Estimates, from a fitted model

Table. ML-estimated Knoop hardness [gigapascals].
Y2Hf | 0.9
MgCo2GeC2 | 6.6
Ti0.1V0.9C | 33
Bi1.3015Al0.0685Sb0.55Pt | 4.4
Li3CoCl5 | 1.3
Fe71Ge29 | 4.3
Cu9CsZn2Sb4S13 | 2.6
ErFeSi | 7.4